Machine-learning estimates, not calculations

* I4/mmm NbGa3(001) on Pmn21 Cu2MgSiS4(010): estimated r2SCAN+rVV10 (remark: this method failed a lab check: work of separation) work of separation 1.14 J/m²